Learned estimates of DFT results for materials that may not exist (not simulated directly)

Calculations on Ca$_{2}$Ce$_{6}$Ge$_{3}$ (P$\bar{6}$2m, #189) with ML-r²SCAN yield a resistivity times mean free path along worst axis of 87 ×10⁻¹⁶ Ω m².

With ML-r²SCAN, we obtain for Co$_{3}$La$_{14}$Si$_{3}$Sn$_{6}$Zn$_{6}$ (P4/mmm, #123) a resistivity times mean free path of 51.5 ×10⁻¹⁶ Ω m².

With ML-r²SCAN, we obtain for Ga$_{4}$Ir$_{5}$Mg (P4/mmm, #123) a lowest plasmon of 20.9 eV.

With ML-r²SCAN+rVV10, we obtain for the Ir(001)–rock salt-type VN(110) interface a spacing of 1.84 Å.

Calculations on RbSr2(CoO3)Br2 (R32) with ML-r²SCAN yield a size of hydrostatic d of 0.17 pC/N.

Calculations on CrNi$_{12}$ (I4/mmm, #139) with ML-r²SCAN yield a vibrational free energy (100 K) of 36.3 meV/atom.

Calculations on BaCu$_{4}$O$_{17}$P$_{4}$Ti (P4/nmm, #129) with ML-r²SCAN+U yield a volume of 12.4 Å³/atom.

Calculations on MgNiPdPt (F$\bar{4}$3m, #216) with ML-r²SCAN yield a reflectance (450 nm) of 58.0 %.

Calculations on Al$_{4}$LaNi$_{3}$ (Cm, #8) with ML-r²SCAN yield an interband ε2 (0.5 eV) of 83.

With ML-r²SCAN, we obtain for In$_{3}$La$_{4}$Se (P4/mmm, #123) an interband ε2 (0.75 eV) of 39.6.

With ML-r²SCAN+rVV10, we obtain for Cu$_{2}$Te$_{2}$Y$_{5}$ (Cmce, #64) a resistivity times mean free path along best axis of 33.2 ×10⁻¹⁶ Ω m².

With ML-r²SCAN+rVV10 with HSE06 band edges, we obtain for the point defect $\mathrm{Ba_{Au}}$ in Au$_{3}$NbTe$_{4}$ (P$\bar{4}$3m, #215) (defect formation energy minimized over growth conditions) (remark: further charges may be stable) a formation energy with Fermi level at valence band top (charge +1) of 1.80 eV.

Calculations on BrFSn (Pnma, #62) with ML-r²SCAN+SOC yield a valence spin splitting coefficient α of 0.0000 eV Å.

With ML-r²SCAN, we obtain for Sr2Cu[B(OH)4]2(OH)4 (P-1) an elastic constant (C12) of 31 GPa.

With ML-r²SCAN+U shifted to the HSE06 gap, we obtain for Cd$_{2}$CoNb$_{2}$S$_{8}$ (C2/c, #15) a refractive index at 589 nm of 3.44.

Calculations on MnNb$_{2}$Ni$_{2}$ (P4/mbm, #127) with ML-r²SCAN yield a reflectance (450 nm) of 55.7 %.

Calculations on Ga3Sr2 (P-1) with ML-r²SCAN yield a cohesive energy of 2.88 eV/atom.

Calculations on La$_{2}$O$_{3}$ (lanthanum(III) oxide) (P$\bar{3}$1m, #162) with ML-r²SCAN yield an estimated least direct gap with spin-orbit coupling of 4.35 eV.

Calculations on tetragonal Sr3La3Dy2CoC2N (P4mm, tetragonal) with ML-r²SCAN yield a lowest plasmon of 10.3 eV.

Calculations on Mg$_{4}$SnY$_{2}$ (R$\bar{3}$m, #166) with ML-r²SCAN yield an interband ε2 (3 eV) of 12.2.

With ML-r²SCAN, we obtain for BBaCu$_{2}$Sn (P4/nmm, #129) an interband ε2 (5 eV) of 6.54.

Calculations on NiTaTeZn (F$\bar{4}$3m, #216) with ML-r²SCAN yield a reflectance (650 nm) of 43.3 %.

With ML-r²SCAN+SOC, we obtain for Bi$_{2}$BrO$_{4}$Rh (C2/m, #12) a valence spin splitting coefficient α of 0.0000 eV Å.

With ML-r²SCAN, we obtain for tetragonal Al4BZn (P4/mmm) a transverse sound speed of 4.07 km/s.